Formula	Theory	Remark	Ideal work of separation [J/m2]
Pm-3m CuAu3 (100)/P63/mmc Ti2AlC (0001) interface	ML-r2SCAN+rVV10	this method failed a lab check	4.61